Surrogate-model predictions

Pnma BiF3(101) on Pnma YF3(101) was studied in ML-r2SCAN+rVV10, where its work of separation W_sep equals 1.29 J m⁻².